Predictions of a model fitted to DFT for known or invented materials:

ML-r2SCAN+rVV10 run on FePt(001) on AgAlO2(10-10) (remark: this method failed a lab check) finished: interface separation energy = 2.10 J/m2
ML-r2SCAN+rVV10 run on Mo2C(101) on Pr(0001) (remark: this method failed a lab check) finished: interface separation energy = 3.37 J/m2
ML-r2SCAN+rVV10 run on BaNb4O6(001) on Cr3C2(001) (remark: this method failed a lab check) finished: interface separation energy = 2.48 J/m2
ML-r2SCAN+rVV10 run on Cmcm MgTi2O5(001) on P63/mmc CaNiS3(10-10) (remark: this method failed a lab check) finished: interface separation energy = 0.62 J/m2
ML-r2SCAN+rVV10 run on MgO(100) on BaTiSi3O9(0001) (remark: this method failed a lab check) finished: interface separation energy = 1.28 J/m2
ML-r2SCAN+rVV10 run on Cmcm ZrSi(111) on Pnma YCuS2(101) (remark: this method failed a lab check) finished: interface separation energy = 1.18 J/m2
ML-r2SCAN+rVV10 run on ThTe(110) on Sb2S3(100) (remark: this method failed a lab check) finished: interface separation energy = 1.77 J/m2
ML-r2SCAN+rVV10 run on TaB2(10-11) on trigonal Pr2O3(0001) (remark: this method failed a lab check) finished: interface separation energy = 1.39 J/m2
ML-r2SCAN+rVV10 run on BiInO3(100) on Na2S5(110) (remark: this method failed a lab check) finished: interface separation energy = 0.54 J/m2
ML-r2SCAN+rVV10 run on cubic La(100) on CuGaSe2(103) (remark: this method failed a lab check) finished: interface separation energy = 2.62 J/m2
ML-r2SCAN+rVV10 run on Zr(0001) on Y3TaO7(100) (remark: this method failed a lab check) finished: interface separation energy = 1.85 J/m2
ML-r2SCAN+rVV10 run on F-43m GaSb(110) on F-43m BeTe(110) (remark: this method failed a lab check) finished: interface separation energy = 0.73 J/m2